Neural-network predictions for known or invented materials.

| compound | symmetry | system | theory | surface energy [J/m²] |
|---|---|---|---|---|
| MnPtO₂ | P4̄m2, no. 115 | (103) face | ML-r²SCAN | 1.1 |